Estimated by a model fitted to DFT

Fm-3m Cu(111) on P-1 Mg2V2O7(001)
functional: surrogate r2SCAN+rVV10
remark: this method failed a lab check: work of separation
work of interfacial separation: 0.8 J/m^2

Ru(0001) (P63/mmc) on top of CuAlSe2(110) (I-42d)
functional: surrogate r2SCAN+rVV10
remark: this method failed a lab check: work of separation
work of interfacial separation: 1.9 J/m^2